Estimates, from a fitted model

# ML-estimated Poisson ratio; ML-estimated Debye temperature [K]; ML-estimated fusion temperature [kelvin]; ML-estimated formation enthalpy [eV per atom]; ML-estimated atomic volume [Å³/atom]
MgFe2TiP2: 0.25 510 1615 -0.79 13.2
Ag2Se0.92S0.08: 0.41 150 1065 -0.12 20
K₂Ce₂P₂C₂O₅: 0.29 320 1331 -2.25 17.7
Gd₃B: 0.26 200 1404 -0.25 26
EuPt₇: 0.34 230 1997 -0.37 16.7
I₀.₉₈Br₀.₀₂: 0.27 100 372 -0.03 43
Ti₃Al₁.₁C₁.₇₆Si₀.₀₄: 0.18 740 2328 -0.81 13.1
ZnIn₇H₆N₄: 0.30 260 683 -0.03 15.5
Si7B: 0.22 640 1321 0.01 17.5
F: 0.27 160 78.0 -0.22 15.2
Sc₁.₆Yb₀.₄O₃: 0.28 580 2585 -3.93 12.0
PbSbO₄: 0.27 330 1398 -1.43 13.2
Ge0.7Ti0.3Se2: 0.23 190 903 -0.58 26
CeCrSb3: 0.29 210 1336 -0.62 25
Al(CoZn)₂: 0.28 430 1218 -0.26 12.8
Ta₅Pd₃: 0.35 270 2197 -0.26 16.7
MgH6C2O7: 0.29 420 570 -1.36 9.6
Sm2PbFe2O7: 0.31 390 1718 -2.54 12.8
NI₃: 0.27 100 306 0.35 37
Mg₂.₉₈Y₀.₀₂Sb₂: 0.33 230 1264 -0.49 26
SnH2: 0.23 190 299 0.20 16.9
Ce₂YNi₄: 0.36 220 1132 -0.42 18.4
Be6Zn3Ga2P8: 0.21 530 1620 -0.45 15.6
AgYS2 [R-3m]: 0.35 240 1499 -1.58 22